A fitted model's guesses (not simulated directly)

ML-r²SCAN+rVV10 run on HgN3O4 (Pban) finished: estimated bandgap energy = 2.26 eV